A fitted model's guesses for known or invented materials.

With ML-r2SCAN+rVV10, we obtain for a neutral vacant tellurium site (Va(Te)) in tetragonal Sr3Zn3Te2S4 (space group I-42d) (Te-rich) a defect formation enthalpy ΔHf of 2.92 eV. With ML-r2SCAN+rVV10, we obtain for a neutral Sn vacancy in Na15Sn7IBr42Cl4 (space group P-1) (Sn-rich) a defect formation enthalpy ΔHf of 3.64 eV. With ML-DFT (r2SCAN), we obtain for a neutral vacant antimony site (Va(Sb)) in triclinic ordered BeSnAs1.5Sb0.5 (space group P-1) (Sb-rich) a defect formation enthalpy ΔHf of 2.01 eV. Calculations on a neutral vacant oxygen site (Va(O)) in tetragonal ScCdO (space group P4/nmm) (O-rich) with ML-DFT (r2SCAN) yield a defect formation enthalpy ΔHf of 6.27 eV. Calculations on a neutral O vacancy in Cu16In7VO32 (space group C2) (O-rich) with ML-DFT (r2SCAN) yield a defect formation enthalpy ΔHf of 1.45 eV. With ML-DFT (r2SCAN), we obtain for a neutral vacant barium site (Va(Ba)) in monoclinic BaMn3S4 (space group P2/c) (Ba-rich) a defect formation enthalpy ΔHf of 5.67 eV. Calculations on a neutral vacant bismuth site (Va(Bi)) in hexagonal BiLaO2 (space group P63/mmc) (Bi-rich) with ML-r2SCAN+rVV10 yield a defect formation enthalpy ΔHf of 0.36 eV. Calculations on a neutral vacant cobalt site (Va(Co)) in tetragonal Sm6Tm6InCo4Sn (space group P4/mmm) (Co-rich) with ML-DFT (r2SCAN) yield a defect formation enthalpy ΔHf of 0.62 eV.